Estimates from a network trained on simulations for real and hypothetical materials (not simulated directly).

Formula & Space group & System & Functional & Remark & Result \\
\hline
Al$_{5}$Pb$_{3}$ & I$\bar{4}$m2, No. 119 & neutral Al vacancy (VAl), in the aluminum-rich limit & ML-r²SCAN & - & formation enthalpy -0.02 eV \\
Ni (001)/MgTiO$_{3}$ (0001) interface & - & - & ML-r2SCAN+rVV10 & this method failed a lab check & W$_{sep}$ 1.13 J m-2 \\
Li$_{2}$O$_{3}$Ti & C2/c, No. 15 & (13$\bar{3}$) slab & ML-r²SCAN & - & surface energy σ 0.89 J m-2 \\
AsC$_{3}$Sc$_{5}$ & C2/m, No. 12 & - & ML-r²SCAN & - & heat of formation -0.81 eV/atom \\
Ca2AgBiS4 & Fmm2 & La on Ca's site & ML-DD-RSH-CAM & further charges may be stable & (+/0) charge transition level above the VBM 1.40 eV \\
Sr solute in Ru at 500 K & - & - & ML-r²SCAN & - & GB segregation free energy -1.68 eV \\
Ti$_{2}$InN (0001) [P6$_{3}$/mmc]/Nd$_{2}$O$_{2}$Te (101) [I4/mmm] & - & - & ML-r2SCAN+rVV10 with HSE06 band edges & this method failed a lab check; 4f levels left out & barrier height Φ$_{Bn}$ 0.44 eV \\
InLa$_{4}$Te$_{8}$Tl$_{3}$ & R$\bar{3}$m, No. 166 & (10$\bar{1}$4) slab, from the bulk band edges & ML-HSE & - & IP 4.07 eV \\
a-Si$_{68}$H$_{32}$ (at.%, 2.134 g/cc) & - & - & ML-r²SCAN & a learned potential made the glass & ε$_{s}$ 12.9 \\
Cu$_{3}$O$_{4}$Zr & Pm$\bar{3}$m, No. 221 & (111) slab & ML-r²SCAN & - & work function Φ 4.77 eV \\
AlBr$_{4}$Tl & P$\bar{4}$2c, No. 112 & - & ML-HSE & - & estimated VBM–CBM gap 4.95 eV \\
Al$_{3}$Nb & P2$_{1}$/m, No. 11 & (10$\bar{1}$) slab & ML-r2SCAN+rVV10 & - & work function Φ 4.29 eV \\
Se$_{3}$SiSn & P$\bar{1}$, No. 2 & - & an ML model of an optimally tuned hybrid with spin-orbit coupling & - & estimated VBM–CBM gap 2.10 eV \\
Na2HgO2 & P21/c & - & ML-r2SCAN+rVV10 & - & estimated VBM–CBM gap 2.14 eV \\
BaGe$_{7}$Hg$_{16}$Mg$_{8}$S$_{32}$ & I$\bar{4}$2m, No. 121 & - & ML-HSEsol & - & estimated VBM–CBM gap 1.21 eV \\
Co$_{2}$CuZr$_{2}$ & Immm, No. 71 & - & ML-r²SCAN & - & B$_{0}$ 147 GPa \\